Formula & Symmetry & Case & Theory & Remark & Result \\
\hline
amorphous Ga₆Ge₁₃Sb₃₀Se₅₁ & - & - & ML-r2SCAN+D3 & a learned potential made the glass & formation energy E_f -0.19 eV/atom \\
Nb8V2ZnMo10Pd3 & P4/mmm & - & ML-r2SCAN meta-GGA & - & elastic shear modulus 77 GPa \\
GaAsSb (37.5% Sb)/Si₀.₂₈₁₂₅Ge₀.₆₂₅Sn₀.₀₉₃₇₅, pseudomorphic on GaAs₀.₅Sb₀.₅(001) & - & - & ML-HSE06 + spin-orbit coupling & this method failed a lab check & CBM of Si₀.₂₈₁₂₅Ge₀.₆₂₅Sn₀.₀₉₃₇₅ relative to GaAs₀.₆₂₅Sb₀.₃₇₅ -0.06 eV \\
amorphous Y₂O₃-ZrO₂ (37.9 mol% Y₂O₃, balance ZrO₂) & - & - & ML-r2SCAN+rVV10 & a learned potential made the glass & ΔE_f -3.77 eV/atom \\
Ag5Cl4H & R3m & - & ML-HSE06 hybrid DFT & - & estimated bandgap energy 1.97 eV \\
NaB3SeO7 & P21/c & - & ML-r2SCAN meta-GGA & - & valence-band hole effective mass 9.3 m0 \\
rhombohedral Bi₄MgRh₂ & No. 166 & neutral V_Rh center, Rh-rich & ML-r2SCAN meta-GGA & - & defect formation enthalpy ΔH_f 0.77 eV \\
Cd₂SeTe(110) contacted by TiGa₃ & - & - & ML-r2SCAN meta-GGA & - & interface energy 1.00 J m-2 \\
Zn3V on amorphous ZrO2 & - & - & ML-r2SCAN meta-GGA & a learned potential made the glass & unrelaxed interfacial separation energy per unit area 1.12 J m-2 \\
monoclinic N₈Na₂Ta₅(011) surface & No. 10 & - & an ML model of the study of adsorption in HSE06 (starting from r2SCAN's structures) & - & E_ads(O) from HSE06 -0.66 eV \\
AgGaTe₂(110) (I4̄2d) covered by Ni₃Sn₄(100) (C2/m) & - & - & ML-r2SCAN+rVV10 & this method failed a lab check & W_sep 1.55 J m-2 \\
monoclinic Al₂AuLiS₄ & No. 7 & - & ML-r2SCAN meta-GGA & - & electronic dielectric permittivity ε_el (r2SCAN meta-GGA) 5.11 \\